SbAs3 in R-3m by ML-r²SCAN+rVV10 => estimated E_gap 0.00 eV
monolayer h-BN on Bi(01-12) by ML-r²SCAN+rVV10 with HSE06 band edges (remark: this method failed a lab check) => Schottky barrier Φn 2.90 eV
amorphous Si76Sr15Mg9 oxide by an ML model of a learned potential => ρ_mass 2.63 g cm⁻³
Na5AsSe6 in C2/m by ML-r²SCAN => enthalpy of formation -0.84 eV per atom
cubic NaCl(100)/cubic LaSe(100) interface by ML-r²SCAN+rVV10 (remark: this method failed a lab check) => interfacial work of separation 0.47 J m⁻²
rhombohedral TeO3(01-12) covered by orthorhombic Ta3N5(110) by ML-r²SCAN+rVV10 with HSE06 band edges => valence band offset of Ta3N5 with respect to TeO3 2.17 eV
Y2P4O13 in C2/c, O vacancy by ML-HSE (remark: further charges may be stable) => (-/0) thermodynamic transition level above the valence band edge 6.54 eV
Hg2S2O7 in C2, (10-1)-oriented surface, from the bulk band edges by ML-r²SCAN => valence band maximum below the vacuum level 7.91 eV
LaTiO3 (lanthanum titanium trioxide) in Pnma, (112)-oriented surface by ML-r²SCAN => E_surf 1.26 J m⁻²
Sb3Mo on amorphous ZrO2 with 2 O/nm² between them by ML-r²SCAN (remark: a learned potential made the glass) => unrelaxed W_sep 1.20 J m⁻²
non-crystalline Si27Mg9B3.1O46.8N14 by ML-r²SCAN+rVV10 (remark: a learned potential made the glass) => mass density ρm 2.61 g cm⁻³
triclinic Mg2V2O7(001) covered by monoclinic InTaO4(110) by ML-r²SCAN+rVV10 with HSE06 band edges => valence band offset of InTaO4 with respect to Mg2V2O7 0.30 eV
Ta5TiGe6Sb5Te in P4mm by ML-r²SCAN => estimated E_gap 0.00 eV
Dy2SnS2O14Se2 in P-1, (001)-oriented surface, from the bulk band edges by ML-r²SCAN (remark: 4f levels left out) => valence band maximum below the vacuum level 7.61 eV
Mg4Fe in I4/m, V_Fe^{0}, iron-rich environment by ML-r²SCAN => defect formation enthalpy ΔHf 0.48 eV
Ru2PdCu5La6Ba2 in Pmmn by ML-r²SCAN => estimated E_gap 0.00 eV
K2MnF6 in C2/m by ML-r²SCAN+U (remark: without LO-TO splitting) => highest-frequency Γ mode without LO–TO splitting 643 cm-1
AgPd4Sb in C2/m, V_Pd migration, path: the easiest by ML-r²SCAN on a learned potential's paths => migration energy 0.74 eV
cubic Co2MnGa(110)/cubic HfO2(111) by ML-r²SCAN+rVV10 with HSE06 band edges (remark: this method failed a lab check) => Schottky barrier Φn 1.96 eV
bilayer InSBr by ML-r²SCAN+rVV10 (remark: this method failed a lab check) => work of adhesion 0.204 J m⁻²
non-crystalline antimony-tellurium-selenium (28 at.% Sb, 9 at.% Te and 63 at.% Se) by ML-r²SCAN+rVV10 (remark: a learned potential made the glass) => E 19.4 GPa
film of Co on GaN(0001) by ML-r²SCAN with HSE06 band edges (remark: this method failed a lab check) => Schottky barrier Φn 1.45 eV
AlTcC2 in P63/mmc, (10-10)-oriented surface by ML-r²SCAN => E_surf 2.58 J m⁻²
SiC(110) (F-43m) covered by orthorhombic MoO3(100) by ML-r²SCAN+rVV10 with HSE06 band edges => valence band offset of MoO3 with respect to SiC -1.65 eV